Machine-learning estimates, not calculations

wurtzite aluminum nitride [P63mc], Mg–Na defect pair (Mg_Al–Na_Al); estimated HSE06; Eb for (Mg_Al–Na_Al)^-1 from Mg_Al^-1 + Na_Al^0 (> 0 is attractive): 0.3 eV
cubic boron arsenide [F-43m], Be–Y defect pair (Be_B–Y_B); ML-HSE06; Eb for Fermi energy at mid-gap (> 0 is attractive): 0.05 eV
α-Al2O3 [R-3c], Be on Al's site next to a vacancy of Al; ML-estimated HSE06; Eb for (Be_Al–Va_Al)^-4 from Be_Al^-1 + Va_Al^-3 (> 0 is attractive): -1.15 eV
beta-silicon nitride, Al–Sc defect pair (Al_Si–Sc_Si); ML-estimated HSE06; Eb for (Al_Si–Sc_Si)^-2 from Al_Si^-1 + Sc_Si^-1 (> 0 is attractive): -0.74 eV
alpha-quartz GeO2 [P3121], Al on Ge's site next to Si on Ge's site; ML-HSE06; Eb for Fermi level at the host's own trapped hole's level (> 0 is attractive): 0.24 eV
monoclinic hafnium oxide [P21/c], F–Ni defect pair (F_O–Ni_Hf); surrogate HSE06; Eb for (F_O–Ni_Hf)^-2 from F_O^+1 + Ni_Hf^-3 (> 0 is attractive): 1.36 eV
4H-SiC [P63mc], Pt on Si's site next to Sc on Si's site; ML-predicted HSE06; Eb for Fermi energy at the conduction band edge (> 0 is attractive): -0.72 eV
wurtzite gallium nitride [P63mc], Zn–Mn defect pair (Zn_Ga–Mn_i); ML-predicted HSE06; Eb for (Zn_Ga–Mn_i)^-1 from Zn_Ga^-1 + Mn_i^0 (> 0 is attractive): 0.37 eV
rhombohedral LaAlO3 [R-3c], Ga on Al's site next to a vacancy of O; ML-predicted HSE06; Eb for neutral defects (> 0 is attractive): 0.74 eV
m-zirconia, Sn–H defect pair (Sn_Zr–H_i); ML-estimated HSE06; Eb for (Sn_Zr–H_i)^-1 from Sn_Zr^0 + H_i^-1 (> 0 is attractive): 0.52 eV
hexagonal lanthanum oxide, Sr–C defect pair (Sr_La–C_i); ML-predicted HSE06; Eb for neutral defects (> 0 is attractive): 2.78 eV
cubic boron nitride (BN) [F-43m], Lu–P defect pair (Lu_B–P_N); surrogate HSE06; Eb for (Lu_B–P_N)^+2 from Lu_B^+1 + P_N^+1 (> 0 is attractive): 1.2 eV
monoclinic gallium oxide, Zn–O defect pair (Zn_Ga–O_i); surrogate HSE06; Eb for (Zn_Ga–O_i)^+1 from Zn_Ga^0 + O_i^+1 (> 0 is attractive): 0.64 eV
zinc-blende indium phosphide [F-43m], Ga–Ga defect pair (Ga_In–Ga_P); estimated HSE06; Eb for Fermi energy at the valence band edge (> 0 is attractive): 0.48 eV
monoclinic IGZO (InGaZnO4) [P2/m], Al–Na defect pair (Al_In–Na_Zn), ordered alloy phase; estimated HSE06; Eb for Fermi energy at the conduction band edge (> 0 is attractive): 0.15 eV
α-quartz SiO2 [P3221], Na on Si's site next to P on Si's site; surrogate HSE06; Eb for Fermi energy at mid-gap (> 0 is attractive): 3.24 eV